WNi4/6H-SiC(000-1) interface by ML-r2SCAN with HSE06 band edges (remark: this method failed a lab check) → electron barrier 1.13 eV